Approximate values from a learned model for possibly hypothetical materials (not first-principles results).

With ML-r²SCAN, we obtain for Cu5PtBi (space group P4/mmm, no. 123) an unscreened plasma energy of the conduction electrons of 6.16 eV.